Estimates from a network trained on simulations for real and hypothetical materials:

At the ML-HSE06 + spin-orbit coupling level, the In0.375Al0.625P/Al0.25Ga0.75As heterojunction, (001) orientation, at the in-plane lattice constant of GaAs shows an estimated band gap of In0.375Al0.625P of 2.15 eV.
According to ML-r²SCAN, the tetragonal Al2SnSe (110) surface [No. 122] has a direction-averaged surface stress (tensile positive) of 0.68 N/m.